Machine-learning estimates, not calculations

## TiO2 (101) (P42/mnm) with a ZrIr3 (111) overlayer
surrogate r2SCAN+rVV10 results
remark: this method failed a lab check: work of separation
ideal work of separation (W_sep): 2.09 J m-2